compound  space group  method  static dielectric constant κ
HfCrGeAtSe5  Cmc21  ML-r2SCAN and r2SCAN+rVV10  13.1
PtAlCr4Se8  I-4m2  ML-r2SCAN and PBEsol+U  16.4
NaTlAg2Te2  P-3m1  ML-r2SCAN and r2SCAN+rVV10  27.3
NbGa5Ni2Ge2O16  P-1  ML-r2SCANh  13.4
Ba2Fe2GeO7  P6_3mc  ML-r2SCAN+U, with HSE06's ε∞  13.8
C6H14ClNO  P2_1  ML-r2SCAN and r2SCAN+rVV10  3.90
SrMgO2  P3_121  ML-r2SCAN0  10.1
tristrontium aluminate  Cm  ML-r2SCAN meta-GGA  11.5